Approximate values from a learned model for known or invented materials (not first-principles results).

Be(NO3)F (space group P212121)
functional: ML-r²SCAN + SOC
SOC-induced spin-splitting parameter α (conduction band): 0.0421 eV Å

La3RhZn3Ge2 (space group No. 189)
functional: ML-DFT (r2SCAN)
reflectance at 450 nm: 51.8 %

Hf2CrAl3 (space group No. 194)
functional: ML-DFT (r2SCAN)
Poisson's ratio σ: 0.180

Ba2Sr3V4Zn5Cr2 (space group No. 166)
functional: ML-DFT (r2SCAN)
interband contribution to ε2 at 2 eV: 15.3

Cd13TeS12 (space group No. 148)
functional: ML-r²SCAN+rVV10 and r²SCAN
mean LO phonon frequency ωLO: 31.1 meV

C3H5N13O2 (space group No. 15)
functional: ML-DFT (r2SCAN)
below-bandgap Fresnel reflectance: 0.0649

HgAlIO6 (space group No. 163)
functional: ML-DFT (r2SCAN)
predicted minimum vertical band gap in the presence of SOC: 1.61 eV

YbNi2Si2 (space group Cmc21)
functional: ML-DFT (r2SCAN)
volume per atom: 14.6 Å3/atom

orthorhombic YNiO3
functional: ML-DFT (r2SCAN)
site magnetic moment (max.): 1.01 Bohr magnetons

MgCd (space group No. 87)
functional: ML-DFT (r2SCAN)
lowest plasmon frequency: 9.5 eV

V7(CoO3)8 (space group No. 148)
functional: ML-r²SCAN+U
FM stabilisation energy against the most favourable competing order: -8 meV per magnetic atom

Hf2La3Rh2 (space group C2/m)
functional: ML-DFT (r2SCAN)
minimum plasma frequency: 2.33 eV

GaTa3N6 (space group No. 141)
functional: ML-DFT (r2SCAN)
Debye temp. (from avg. phonon frequency): 740 K

LiSiSbSe4 (space group No. 15)
functional: ML-DD-r²SCANH with spin-orbit coupling
DD-r2SCANH minimum direct gap minus fundamental gap: 0.154 eV

Ni2Ge on a SiGe (110) substrate
functional: ML-r²SCAN with HSE06 band edges
remark: this method failed a lab check
p-type Schottky barrier height: 0.36 eV

VMgSi4 (space group C2/m)
functional: ML-DFT (r2SCAN)
reflectance at 650 nm: 49.1 %